According to ML-r2SCAN+rVV10, ML PbI₂ contacted by VS₂ has a unrelaxed work of separation of 0.21 J/m².
At the ML-r2SCAN+rVV10 level, Zn₄(P₂Se₆)₃ in C2/m shows a hole mass of 1.47 m_e.
At the ML-r2SCAN+rVV10 level, the (001) surface of Ca2Si in Pnma shows an ionization energy of 2.73 eV.
According to ML-DFT-r2SCAN, K₂Al₂OSe₃ in P1̄ (temperature: 300) has a mean lattice thermal conductivity with one isotope of each element at 300 K by the Boltzmann equation in r2SCAN of 0.80 W/(m K).
At the ML-r2SCAN+rVV10 level, amorphous Sn63Ag19Ga18 oxide (remark: a learned potential made the glass) shows a formation energy of -1.65 eV/atom.
According to ML-DFT-r2SCAN, the (102) face of Hf₃Mg₆CuAg₂Rh₆ in P4/mbm has a surface energy of 1.69 J/m2.
According to ML-RPBE, the (001) face of WFe₄ in Fmmm has an adsorption energy of CO by RPBE of -1.63 eV.
At the ML-DFT-HSE06 level, the (100) face of Ba₃AlO₄F in Pnma (from the bulk band edges) shows an ionization energy of 5.53 eV.
According to ML-RPBE, the (111) face of Pd₂TaFe in Fm3̄m has an adsorption energy of H by RPBE of -0.44 eV.
At the ML-r2SCAN+rVV10 with HSE06 band edges level, marcasite-type NiSb₂(101)/tetragonal AlGaAs₂(100) [zincblende (110)] (remark: this method failed a lab check) shows an electron barrier of 1.04 eV.
According to ML-DFT-HSE06, the point defect Fe_{Be} in Zn₃BeTe₄ in I4̄2m (remark: further charges may be stable) has a transition level above valence band (0/-1) of 1.76 eV.
According to ML-r2SCAN+rVV10, PuH₂₀C₂₄N₆Cl₈O₆ in P1̄ has a mean electron mass of 28 m_e.
According to ML-r2SCAN+rVV10, the (110) surface of Ga2MoO6 in P42/mnm has an ionization energy of 7.71 eV.
According to ML-r2SCAN with HSE06's shift, amorphous Si₀.₉Ca₀.₁O₁.₄₂₉N₀.₃₁₄ (remark: a learned potential made the glass; this method failed a lab check) has an estimated Tauc gap of 5.87 eV.
According to ML-DFT-r2SCAN, Ag₄Mo₂O₉ in P1̄ has a bulk modulus of 52 GPa.
At the ML-DFT-HSE06 level, PdSiS3 in C2 shows an estimated band gap of 2.24 eV.